# Values estimated by a neural network for real and hypothetical materials (not first-principles results)

RbScO2 in R-3m; ML-r2SCAN+rVV10; electron band mass 0.7 mₑ
I-42d CuInS2(110) on I4/mmm CsAuCl3(112); ML-r2SCAN+rVV10 with HSE06 band edges; valence-band offset (film minus the substrate) 0.4 eV
monolayer WSSe (S side down) on Cu(100); ML-r2SCAN+rVV10; ideal work of separation (unrelaxed) 1.0 J/m^2
Ga0.625In0.375As–GaP0.625As0.375 heterointerface, pseudomorphic on GaAs(001); ML-HSE06 + SOC (remark: this method failed a lab check); valence-band offset (first layer minus the second layer) 0.3 eV
Hf2Ba3O7 in I4/mmm, no. 139, Ba-site K; ML-r2SCAN with HSE06 band edges (remark: further charges may be stable); (0/1−) acceptor level above the valence band 0.8 eV
amorphous Ge34Se57Te9; ML-HSE (remark: a learned potential made the glass); estimated band gap (tail states excluded) 2.0 eV
BaZrO3–PbHfO3 heterointerface, pseudomorphic on PbZr0.5Sn0.5O3(001); an ML model of a dielectric-dependent hybrid + SOC (remark: this method failed a lab check); conduction-band offset (second layer minus the first layer) -0.7 eV
CsSr2BO3F2 in P1, no. 1; ML-HSE; optical dielectric constant 2.5
β-Al0.5In0.25Ga1.25O3–β-Ga0.75Al1.25O3 heterointerface, pseudomorphic on β-Al1.5Ga0.5O3(001); an ML model of a dielectric-dependent hybrid + SOC (remark: this method failed a lab check); conduction-band offset (second layer minus the first layer) 1.1 eV
Ti5Si3 on AlGaN2(10-10); ML-r²SCAN; interface energy E_int 0.9 J/m^2
Sr7SnP6 in Ibam, (130) surface, from the bulk band edges; ML-r2SCAN+rVV10; IP 3.0 eV
CuCo3Li5TeO9 in C2/c, no. 15; ML-r2SCAN+U, with HSE06's ε∞; total (electronic + ionic) dielectric constant 13